amorphous H35C58Si7 at 1.920 g/cm³ | ML-r2SCAN+rVV10 (remark: a learned potential made the glass) | modulus of elasticity in tension 118 GPa
CuZn(110) deposited on rutile-structured GeO2(100) | ML-r2SCAN+rVV10 (remark: this method failed a lab check) | work of separation 0.67 J/m²
In0.625Ga0.375As0.5625P0.4375/InSb heterostructure (substrate: InP(001)) | ML-HSE06 + SOC (remark: this method failed a lab check) | conduction band offset of InSb with respect to In0.625Ga0.375As0.5625P0.4375 0.24 eV
BiHO6Se2 (Cc, no. 9), Sn(Bi), at the chemical potential limit most favorable to the defect | ML-r2SCAN+rVV10 with HSE06 band edges (remark: further charges may be stable) | defect formation energy at mid-gap 1.53 eV
InMo2N3 (Cmcm, no. 63) | ML-r2SCAN | rigidity modulus 88 GPa
O12PSc7(11-1) surface (C2/c, no. 15) | ML-r2SCAN | ionization potential 5.04 eV
C2TiU (R-3m, no. 166) | ML-r2SCAN | rigidity modulus 119 GPa
As4Ba3Pd4 (C2/m, no. 12) | ML-r2SCAN | estimated energy gap 0.00 eV
LiIn(TiN2)2 (Pbcn) | ML-HSE06 | E_form -0.99 eV atom⁻¹
BLi3N2 (P21/c, no. 14), Be(B) | ML-HSE06 (remark: further charges may be stable) | ε(0/1−) − E_v 0.92 eV
Sc4Zr3O12 (Cmc21) | ML-r2SCAN | average linear thermal expansion coefficient at 300 K 7.7 10⁻⁶/K
B2O3 (Ia-3, no. 206) | ML-HSE06 | static ε_r 3.62
Ge2SeZn (R3m, no. 160) | ML-r2SCAN+rVV10 | estimated energy gap 0.51 eV
Ba0.5Ca0.5Hf0.25Sn0.75O3/Ba0.5Pb0.5Hf0.75Ti0.25O3 heterostructure (substrate: KNbO3(001)) | an ML model of a dielectric-dependent hybrid + SOC (remark: this method failed a lab check) | valence band offset of Ba0.5Ca0.5Hf0.25Sn0.75O3 with respect to Ba0.5Pb0.5Hf0.75Ti0.25O3 -1.39 eV
PtRh5V2(111) surface (Amm2, no. 38) | ML-r2SCAN | workfunction 4.75 eV
NaBr (I-43d) | ML-r2SCAN | optical dielectric constant 2.55
VCrAsSi (Pmn21) | ML-r2SCAN | Drude plasma frequency 1.33 eV
Y5Si2Sn5S8 (Immm), (011) surface | ML-r2SCAN | surface formation energy 0.54 J/m²
Ga3LaTi2 (Cmcm, no. 63) | ML-r2SCAN | Drude plasma frequency 2.14 eV
amorphous SiO2/HfO2 with a mixed-oxide dipole layer (75% Pa, 25% Ga) | ML-r2SCAN (remark: a learned potential made the glass; this method failed a lab check; the HfO2 is largely crystalline) | V_t shift -0.133 V
Lu2ScN3 (Immm), neutral N vacancy, N-rich | ML-r2SCAN | energy of formation 3.13 eV
C7H10FO7PS (P-1, no. 2) | ML-r2SCAN+rVV10 | effective mass of holes 10.9 m_0
Ti2Se (Pmn21), neutral Se vacancy, Se-rich | ML-r2SCAN | energy of formation 4.22 eV
LuPt2Sc (Pmmn, no. 59) | ML-r2SCAN | estimated energy gap 0.00 eV
Pt2Cu2Al (R-3m) | ML-r2SCAN+rVV10 | estimated energy gap 0.00 eV
glassy arsenic-tellurium-sulfur (3 at.% As, 45 at.% Te and 52 at.% S) | ML-r2SCAN+rVV10 (remark: a learned potential made the glass) | modulus of elasticity in tension 15.8 GPa
Al(111) on Li3PO4(110) (lithiophosphate structure) | ML-r2SCAN+rVV10 (remark: this method failed a lab check) | work of separation 0.38 J/m²
glassy Zr-La-Ti-O (cation ratio Zr:La:Ti = 68:16:16) | ML-r2SCAN+rVV10 (remark: a learned potential made the glass) | modulus of elasticity in tension 125 GPa
glassy Ta-doped SiO2 (23 cation % Ta) | ML-r2SCAN with HSE06's shift (remark: a learned potential made the glass; this method failed a lab check) | estimated optical gap E_opt from Tauc extrapolation 5.48 eV
Tl(0001) deposited on KCl(001) | ML-r2SCAN+rVV10 with HSE06 band edges | electron injection barrier 2.54 eV
Na0.5Ag0.5NbO3/SrSn0.25Ti0.75O3 heterostructure (substrate: Ba0.5Ca0.5TiO3(001)) | an ML model of a dielectric-dependent hybrid + SOC (remark: this method failed a lab check) | valence band offset of Na0.5Ag0.5NbO3 with respect to SrSn0.25Ti0.75O3 0.73 eV
Bi4InTe7(0001) surface (P-3m1, no. 164) | ML-r2SCAN | E_ads(C) from r2SCAN 4.71 eV